Surrogate-model predictions

| Crystal | Theory | Remark | Interfacial work of separation [J/m²] |
|---|---|---|---|
| P63/mmc ZrNi3(0001)/Fm-3m Rh(111) interface | ML-estimated r²SCAN+rVV10 | - | 5.26 |
| P6/mmm TaB2(0001)/I-42m Cu2CdSiTe4(103) interface | ML-estimated r²SCAN+rVV10 | this method failed a lab check: work of separation | 2.76 |
| R-3m SrSn2As2(0001)/I4/mcm RbN3(100) interface | ML-estimated r²SCAN+rVV10 | this method failed a lab check: work of separation | 0.26 |
| P4/mmm PdHg(101) on I4/mcm Ta2Ni(110) | ML-estimated r²SCAN+rVV10 | - | 3.64 |
| P-3m1 PdTe2(0001)/Fm-3m SnTe(111) interface | ML-estimated r²SCAN+rVV10 | this method failed a lab check: work of separation | 0.41 |
| P-3m1 Ag2F(01-11)/P63/mmc Pm(0001) interface | ML-estimated r²SCAN+rVV10 | - | 2.87 |
| TiAl(101) bonded to HfC(001) (rock salt structure) | ML-estimated r²SCAN+rVV10 | this method has passed no lab check, and failed one on pairs that react | 2.5 |
| P63/mmc Ho(10-10)/R-3m NaErS2(0001) interface | ML-estimated r²SCAN+rVV10 | this method failed a lab check: work of separation | 1.26 |
| I-42d CuInS2(110)/Cmc21 ZrGeTe4(010) interface | ML-estimated r²SCAN+rVV10 | - | 0.35 |
| P6/mmm YSi2(10-10)/Fm-3m NaBr(100) interface | ML-estimated r²SCAN+rVV10 | this method failed a lab check: work of separation | 0.37 |
| C2/m Hf2Te(001)/Im-3m W(110) interface | ML-estimated r²SCAN+rVV10 | - | 2.5 |
| Fdd2 Sr3P4(010)/P-1 CaGe2O5(10-1) interface | ML-estimated r²SCAN+rVV10 | - | 1.31 |
| Fm-3m Au(110)/P4/mmm MnPt(110) interface | ML-estimated r²SCAN+rVV10 | - | 2.96 |
| P63/mmc Pm(0001) on Fd-3m Ti2C(111) | ML-estimated r²SCAN+rVV10 | - | 3.39 |
| Im-3m W(111)/P4/nmm BaHBr(001) interface | ML-estimated r²SCAN+rVV10 | this method failed a lab check: work of separation | 0.61 |
| P63/mmc Ta3AlC2(0001)/P63/mmc Mg(0001) interface | ML-estimated r²SCAN+rVV10 | - | 3.32 |